These calculated values have been blurred a little, so none is exact.

In approximate r²SCAN, the double acceptor level (−1/−2) above E<sub>v</sub> associated with a Mn-for-Ga substitution adjacent to a Zn-for-Ga substitution in α-gallium mononitride is about 2.4 eV.
Approximate r²SCAN acceptor level (0/−1) above E<sub>v</sub> for an Al-for-Y substitution adjacent to a Zr-for-Y substitution in cubic yttrium(III) oxide (Ia-3): 4.30 eV.
The transition level (+2/0) above E<sub>v</sub> obtained with approximate PBE0 for a Ti-for-Hf substitution adjacent to a Hf-site vacancy in orthorhombic HfO<sub>2</sub> (hafnium dioxide) (Pca2<sub>1</sub>) (remark: Ti_Hf–v_Hf(+2) can rearrange into a lower defect; the host may rearrange around Ti_Hf–v_Hf(+2); the host may rearrange around Ti_Hf–v_Hf(0); Ti_Hf–v_Hf can rearrange into a lower defect) is 0.9 eV.
Evaluating the transition level (+4/+2) above E<sub>v</sub> for a C-for-N substitution adjacent to Si on the N site in β-trisilicon tetranitride (remark: the host may rearrange around C_N–Si_N(+4); C_N–Si_N(+4) may not be converged; the host may rearrange around C_N–Si_N(+2)) with approximate HSE06 gives 0.30 eV.
The approximate r²SCAN result for the donor level (+1/0) above E<sub>v</sub> of a Ta-for-Sn substitution adjacent to a Sn-site vacancy in tetragonal rutile tin(IV) oxide (remark: Ta_Sn–v_Sn(+1) can rearrange into a lower defect; the host may rearrange around Ta_Sn–v_Sn(+1); the host may rearrange around Ta_Sn–v_Sn(0); Ta_Sn–v_Sn can rearrange into a lower defect) is 0.33 eV.
Applied to interstitial O in monoclinic gallia, approximate r²SCAN gives the transition level (0/−2) above E<sub>v</sub> as about 1.93 eV.
Using approximate PBE0, we find that the transition level (+3/+1) above E<sub>v</sub> for a N-for-O substitution adjacent to a S-for-O substitution in monoclinic gallia is about 1.4 eV.
The predicted double acceptor level (−1/−2) above E<sub>v</sub> for a Si-for-Hf substitution adjacent to an O-site vacancy in monoclinic ordered Hf<sub>0.5</sub>Zr<sub>0.5</sub>O<sub>2</sub> (Pc, an ordered alloy), using approximate HSE06, is about 4.9 eV.
The table lists the approximate PBE0 transition level (+2/−1) above E<sub>v</sub> for a N-for-O substitution adjacent to a N-for-O substitution in wurtzite zinc monoxide (P6<sub>3</sub>mc) as 2.1 eV.
For the transition level (−3/−4) above E<sub>v</sub> for a C-for-Si substitution adjacent to a Ti-for-Si substitution in β-trisilicon tetranitride (remark: some electrons of C_Si–Ti_Si(-4) may be the host's own; C_Si–Ti_Si(-4) may not be converged), the approximate PBE0 value is about 5.63 eV.
Approximate HSE06 predicts the donor level (+1/0) above E<sub>v</sub> for a La-for-Hf substitution adjacent to a La-for-Zr substitution in monoclinic ordered Hf<sub>0.5</sub>Zr<sub>0.5</sub>O<sub>2</sub> (Pc, an ordered alloy) (remark: the host may rearrange around La_Hf–La_Zr(+1)) to be about 1.01 eV.
